1. GaAs0.0625Sb0.9375/GaAs0.25Sb0.75 heterostructure on a (001) InAs substrate: ML-HSE06 + SOC (remark: this method failed a lab check) hole barrier from the first layer into the second 0.03 eV
2. La0.5Y0.5Al0.25In0.75O3/AgNbO3 heterostructure on a (001) NaSbO3 substrate: an ML model of a dielectric-dependent hybrid + SOC (remark: this method failed a lab check) electron barrier from the first layer into the second -2.50 eV